Output of a DFT surrogate for materials that may not exist.

compound  theory  remark  mass density [g/cm^3]
glassy (SiO2)0.77(HfO2)0.23  ML-r2SCAN+rVV10  a learned potential made the glass  3.58
glassy W0.63Zr0.37O1.484N0.764  ML-r2SCAN+rVV10  a learned potential made the glass  6.89
amorphous B64Si21Ni15 oxide  ML-r2SCAN+rVV10  a learned potential made the glass  2.22
amorphous Sc42Al38Hf20 oxide  ML-r2SCAN+rVV10  a learned potential made the glass  4.98